Rough figures, taken from calculations and perturbed at random.

According to approximate r2SCAN+rVV10 with HSE06 band edges, the barrier height for electrons going from the bottom layer to the top layer for the BN/Cu2WS4 vdW heterojunction equals 3.15 eV.
The table lists the approximate r2SCAN+rVV10 with HSE06 band edges barrier height for electrons going from the bottom layer to the top layer for the BiOCl/Mo0.75W0.25Se2 vdW heterojunction as about -0.47 eV.
The barrier height for electrons going from the bottom layer to the top layer that approximate r2SCAN+rVV10 with HSE06 band edges assigns to the GeS/GaSe vdW heterojunction is about 0.17 eV.
Method: approximate r2SCAN+rVV10 with HSE06 band edges; property: barrier height for electrons going from the bottom layer to the top layer; structure: ZrSSe on In2Se3-up; value: 0.28 eV.
Estimated barrier height for electrons going from the bottom layer to the top layer for the PtSe2/GaTe vdW heterojunction (approximate r2SCAN+rVV10 with HSE06 band edges): -0.3 eV.
Property: barrier height for electrons going from the bottom layer to the top layer; system: the Mo0.5W0.5Te2/ZrSeS vdW heterojunction (remark: unreliable, as it has next to no gap); approximate r2SCAN+rVV10 with HSE06 band edges value: 1.27 eV.
For the barrier height for electrons going from the bottom layer to the top layer for the BiITe/In2Se3-tet vdW heterojunction, the approximate r2SCAN+rVV10 with HSE06 band edges value is -0.62 eV.
Density functional theory with approximate r2SCAN+rVV10 with HSE06 band edges puts the barrier height for electrons going from the bottom layer to the top layer for the ZrSe3/WSi2N4 vdW heterojunction at about -1.88 eV.
